AlAsS$_{3}$ (C2/m) | ML-r2SCAN+rVV10 (remark: without LO-TO splitting) | highest phonon wavenumber at q = 0 (without LO–TO splitting) 487 cm-1
cubic ZrN (100)/hexagonal MoP (10$\bar{1}$0) interface | ML-r2SCAN+rVV10 (remark: this method failed a lab check) | ideal work of separation 2.40 J m⁻²
HfRb$_{2}$Te$_{3}$ (C2/m) | ML-DFT (r2SCAN) | B$_{0}$ 23.8 GPa
amorphous As94Y6 oxide | ML-hybrid DFT (HSE06) (remark: a learned potential made the glass) | predicted band gap E$_{g}$ including band-tail states 4.38 eV
ZnTe (001) contacted by Sc$_{5}$Pb$_{3}$ | ML-r2SCAN with HSE06 band edges (remark: this method failed a lab check) | E$_{c}$ − E$_{F}$ at the interface 0.79 eV
AgK$_{2}$NbS$_{4}$ (Fddd) | ML-r2SCAN+rVV10 | electron effective mass m* 2.8 m_0
PtSiV (Pmc2$_{1}$) | ML-DFT (r2SCAN) | formation energy from the elements -0.73 eV/atom
Bi$_{3}$PS$_{6}$(110) surface (Cmc2$_{1}$), from the bulk band edges | ML-r2SCAN+rVV10 | ionization potential 5.81 eV
CrF$_{7}$MgNa$_{2}$ (Imma) | ML-r2SCAN+U | B$_{0}$ 67 GPa
As$_{3}$Ho$_{4}$ (I$\bar{4}$3d), neutral Ho vacancy defect ($\mathrm{Vac_{Ho}}$), Ho-rich growth conditions | ML-r2SCAN+rVV10 | defect formation energy 1.31 eV
Mg$_{3}$Se$_{2}$Te(110) surface (Cmc2$_{1}$) | ML-r2SCAN+rVV10 | ionization potential 6.43 eV
Mg$_{3}$N$_{5}$PSi (P2$_{1}$/c) | ML-r2SCAN+rVV10 | B$_{0}$ 162 GPa
Ho3Sb4AsRu8 (R3) | ML-hybrid DFT (HSE06) (remark: 4f levels left out) | predicted bandgap energy 0.07 eV
Fm-3m NiSi2(110) on I4/mmm Sr4As2O(001) | ML-r2SCAN+rVV10 (remark: this method failed a lab check) | ideal work of separation 0.94 J m⁻²
β-Al$_{0.25}$In$_{0.25}$Ga$_{1.5}$O$_{3}$/β-(Al$_{0.75}$Ga$_{0.25}$)$_{2}$O$_{3}$ heterojunction on β-Al$_{0.25}$In$_{0.25}$Ga$_{1.5}$O$_{3}$(010) | an ML model of a dielectric-dependent hybrid+SOC (remark: this method failed a lab check) | CBO (β-Al$_{1.5}$Ga$_{0.5}$O$_{3}$ − β-Al$_{0.25}$In$_{0.25}$Ga$_{1.5}$O$_{3}$) 1.41 eV
O$_{12}$RaSr$_{3}$Ti$_{4}$ (P4/mmm) | ML-DFT (r2SCAN) | electron effective mass m* 0.70 m_0